{"formula": "tetragonal ReHfAl2(2 1 1) slab", "sg": "P4/mmm", "xc": "ML-r²SCAN", "surface energy [J/m²]": 2.0}
{"formula": "hexagonal Sc3(SeO3)4F", "sg": "P63", "case": "temp. 300 K", "xc": "ML-r²SCAN", "isotopically pure lattice thermal conductivity [W/(m K)]": 1.4}
{"formula": "Pb2Ga4SiO10", "sg": "Fdd2", "xc": "ML-r²SCAN", "mean electron effective mass [electron masses]": 1.2}
{"formula": "monoclinic Y2W3O12", "sg": "C2/c", "case": "yttrium–tungsten anti-site defect pair, charge: 0", "xc": "ML-r²SCAN", "energy to exchange two nearby atoms [eV]": 4.4}